crystal & space group & case & method & remark & result \\
\hline
AcCl$_{3}$ & P6$_{3}$/m & point defect Sr$_\text{Ac}$ & ML-r2SCAN+rVV10 with HSE06 band edges & further charges may be stable & (0/−1) CTL above the VBM 1.42 eV \\
Sr$_{4}$GdTa$_{6}$GaO$_{22}$ & Immm & - & ML-r2SCAN & - & shear modulus μ 94 GPa \\
rhombohedral Al$_{2}$O$_{3}$ (0001) covered by tetragonal CoGa$_{3}$ (001) & - & - & ML-r2SCAN+rVV10 & this method failed a lab check & work of separation 1.50 J/m2 \\
orthorhombic GeSe (001) covered by bcc Mo (110) & - & - & ML-r2SCAN+rVV10 & this method failed a lab check & work of separation 2.47 J/m2 \\
KBaPuO$_{4}$ & I4mm & - & ML-r2SCAN+U & without LO-TO splitting & highest phonon wavenumber at q = 0 (without LO–TO splitting) 597 cm-1 \\
β-Al1.5In0.5O3/β-Al1.25Ga0.75O3 on β-Ga2O3(−201) & - & - & an ML model of a dielectric-dependent hybrid + SOC & this method failed a lab check & conduction-band offset (β-Al$_{1.25}$Ga$_{0.75}$O$_{3}$ minus β-Al$_{1.5}$In$_{0.5}$O$_{3}$) 0.02 eV \\
Si$_{12}$H$_{12}$Br$_{4}$O$_{2}$ & P3 & - & ML-HSE06 & - & predicted bandgap 3.64 eV \\
amorphous 42ZrO$_{2}$-35CaO-23BaO (mol%) & - & - & ML-r2SCAN+rVV10 & a learned potential made the glass & density ρ 4.61 g/cm3 \\
monolayer GaTe in contact with Os (10$\bar{1}$0) & - & - & ML-r2SCAN+rVV10 & - & work per unit area to rigidly separate the interface 1.57 J/m2 \\
CdSnP$_{14}$(001) surface & Pnma & from the bulk band edges & ML-r2SCAN & - & ionization potential 5.32 eV \\
Zn$_{2}$CoO$_{4}$ & I$\bar{4}$2d & - & ML-r2SCAN+U & - & hole effective mass m$_{p}$* 4.7 m_e \\
Y2WN4 & Fddd & (111) surface & ML-r2SCAN & - & ionization potential 3.43 eV \\
MgSiN$_{2}$ & Pna2$_{1}$ & point defect Sn$_\text{Si}$ & ML-r2SCAN with HSE06 band edges & further charges may be stable & (+1/0) CTL above the VBM 0.46 eV \\
amorphous Si90Ti10 oxynitride with 15% N & - & - & ML-r2SCAN+rVV10 & a learned potential made the glass & density ρ 2.48 g/cm3 \\
Ga8SnSi7O28 & P1 & - & ML-r2SCAN & - & total (electronic + ionic) dielectric constant 7.8 \\
AlSi$_{3}$ electrode on a-HfSiO$_{4}$ & - & - & ML-r2SCAN & a learned potential made the glass & unrelaxed W$_{ad}$ 1.55 J/m2 \\
SrSc$_{2}$O$_{4}$ & Cmcm & point defect Vac$_\text{O}$ & ML-DD-RSH-CAM & further charges may be stable & (+1/0) CTL above the VBM 5.30 eV \\
YRu & Pm$\bar{3}$m & ruthenium interstitial migration, path: the easiest & ML-r2SCAN on a learned potential's paths & - & diffusion energy barrier 0.48 eV \\
Ir$_{3}$Zn electrode on a-ZrO$_{2}$ & - & - & ML-r2SCAN & a learned potential made the glass & unrelaxed W$_{ad}$ 1.76 J/m2 \\
Pm-3m ErMg(100) on P-3m1 Sm2O2S(0001), fit 2 & - & - & ML-r2SCAN+rVV10 with HSE06 band edges & this method failed a lab check; 4f levels left out & n-type SBH 0.47 eV \\
Ca$_{4}$MgS$_{5}$(11$\bar{2}$0) surface & R3m & from the bulk band edges & ML-r2SCAN+rVV10 & - & ionization potential 5.04 eV \\
junction between GaAs$_{0.875}$Sb$_{0.125}$ and In$_{0.25}$Al$_{0.75}$Sb, coherently strained to (001)-oriented InP & - & - & ML-HSE06 + SOC & this method failed a lab check & valence-band offset (GaAs$_{0.875}$Sb$_{0.125}$ minus In$_{0.25}$Al$_{0.75}$Sb) -0.33 eV \\
CuLi$_{3}$As$_{2}$Te$_{2}$ & P$\bar{4}$m2 & point defect Na$_\text{i}$, growth conditions most conducive to defect formation & ML-r2SCAN+rVV10 with HSE06 band edges & further charges may be stable & defect formation energy E^f for a mid-gap Fermi level 1.41 eV \\
Pt$_{2}$NbS$_{4}$ & P4/mmm & - & ML-r2SCAN & without LO-TO splitting & highest phonon wavenumber at q = 0 (without LO–TO splitting) 422 cm-1 \\